compound  space group  method  result
La3SrCa2  P4/mmm  ML-DFT (r2SCAN)  v_F,rms 2.62 ×10⁵ m/s
Ba4TaIn3  I4/mmm  ML-DFT (r2SCAN)  mean interband ε″ (800–2500 nm) 28.8
tetragonal LaTa4Mn5  P4/mmm  ML-DFT (r2SCAN)  Debye characteristic temperature 310 K
tetragonal YMnGe  P4/nmm  ML-DFT (r2SCAN)  slope of ln(magnetic moment) vs. ln(volume) 0.53
orthorhombic Sc5Ge2Te2  Cmce  ML-DFT (r2SCAN)  K 74 GPa
trigonal Ca3ScP3  P3m1  ML-r2SCAN+rVV10  highest lattice vibrational frequency 380 cm⁻¹
cubic Sn3MnS4  P-43m  ML-r2SCAN+U and PBEsol+U  largest ω_LO among the polar modes 299 cm⁻¹
Li3YN2O8  Cmc21  ML-hybrid DFT (HSE06)  n_max − n_min 0.060
orthorhombic ordered CoIn0.5Al0.5  Amm2  ML-DFT (r2SCAN)  volume-normalized absorption cross section of a small nanosphere in water (400–700 nm) 16.7 μm²/μm³
rhombohedral Cs2Gd2TeS3  R-3m  ML-r2SCAN+rVV10 shifted to the HSE06 gap  long-wavelength birefringence 0.088
rhombohedral Ag7NiZrNb7O24  R3  ML-r2SCANh, of the electrons alone, at long wavelengths  n_max − n_min 0.035
monoclinic Sr3Sc18VGe3Sb9Te9  C2/m  ML-DFT (r2SCAN)  imaginary permittivity ε″ at 633 nm 10.8